Surrogate-model predictions

{"formula": "monoclinic HfO2", "case": "vacancy of O next to interstitial N", "xc": "ML-predicted HSE06", "defect-pair binding energy for v_O(+2) + N_i(-1) → v_O–N_i(+1) [eV]": 2.39}
{"formula": "4H-SiC", "sg": "P63mc", "case": "one Al atom in place of a host Si atom and one Na atom in an interstitial position on neighbouring sites", "xc": "surrogate HSE06", "binding energy for E_F pinned at the conduction band's bottom [eV]": 0.63}
{"formula": "wurtzite GaN", "case": "Re_Ga-Cu_i complex", "xc": "ML-HSE06", "remark": "shallow levels aren't counted", "position of the 0/-1 level above the VBM [eV]": 3.14}
{"formula": "α-Al2O3", "case": "-1 state of diffusing I interstitials", "xc": "surrogate HSE06", "migration barrier [eV]": 1.59}